Rough figures, taken from calculations and perturbed at random

When a complex of B replacing a Si atom and a Mg_Si substitution in 4H-SiC [P63mc] is calculated with approximate HSE06 (remark: B_Si–Mg_Si can rearrange into a lower defect), the E_B (neutral) is 0.39 eV.
We ran approximate HSE06 on a nearest-neighbor pair of yttrium in place of one hafnium atom and substitutional lutetium on the hafnium sublattice in monoclinic HfO2 and found that its binding energy of the neutral pair is 1.51 eV.
When C on O's site next to Zr on Si's site in alpha-quartz SiO2 [P3221] is calculated with approximate HSE06 (remark: C_O–Zr_Si(+3) has rearranged away from the named sites; C_O–Zr_Si(+3) may not be converged), the pair binding energy at total charge +3 is 2.13 eV.
We ran approximate HSE06 on the nearest-neighbour pair of Si on the Y sublattice and the N-on-O substitution in bixbyite Y2O3 and found that its energy gain upon N_O(0) + Si_Y(+1) → N_O–Si_Y(+1) is 0.72 eV.
When the 1NN complex of a vacancy left by a missing Ge atom with substitutional B on the Si site in SiGe, ordered as zinc blende (the real alloy is random) is calculated with approximate HSE06 (remark: B_Si–v_Ge(0) can rearrange into a lower defect; B_Si(-1) can rearrange into a lower defect; v_Ge(0) can rearrange into a lower defect), the binding energy for all-neutral constituents is 0.72 eV.
We ran approximate HSE06 on a complex of a S_As substitution and a Si_In substitution in In0.5Ga0.5As, with In and Ga in alternate (001) planes (the real alloy is mostly random) and found that its energy lowering upon pairing, S_As(+1) + Si_In(+1) → S_As–Si_In(+2) is -0.9 eV.
We ran approximate HSE06 on a nearest-neighbor pair of a hydrogen atom at an interstitial site and titanium replacing a silicon atom in beta-Si3N4 and found that its charge-neutral pair binding energy is 1.16 eV.
When a single Nb atom replacing Zr adjacent to a single F atom replacing O in monoclinic ZrO2 is calculated with approximate HSE06, the equilibrium binding energy at mid-gap is -0.01 eV.